SrCa₂Sb₂ in P2₁/c, monoclinic, (010) surface, from the bulk band edges
functional: ML-HSE06
IP: 3.60 eV

Ga2AlCrO6 in R3, (0001) surface
functional: ML-r2SCAN
surface energy: 1.43 J m-2

Ge(CO3)2 in P21/c
functional: ML-r2SCAN
high-frequency dielectric constant ε∞: 2.81

YZnAl3 in I4mm
functional: ML-r2SCAN
rigidity modulus: 44.4 GPa

CeCa₄Te₅ in I4/mmm, tetragonal
functional: ML-r2SCAN+rVV10
bare plasma frequency ωpl: 1.21 eV

film of orthorhombic AlInN₂(100) [wurtzite (11-20)] on triclinic HfZrO₄(001) [baddeleyite (001)]
functional: ML-r2SCAN+rVV10 with HSE06 band edges
VBM of AlInN₂ relative to HfZrO₄: 1.45 eV

RhFe₃Mg₂O₈ in R-3m, rhombohedral, neutral missing O atom (v_{O}), O-rich
functional: ML-r2SCAN+U
formation enthalpy: 4.25 eV

InP in P6₃mc, hexagonal, pair of P_In and In_P antisite defects, charge: 0
functional: ML-r2SCAN
energy cost of swapping two nearby atoms: 3.44 eV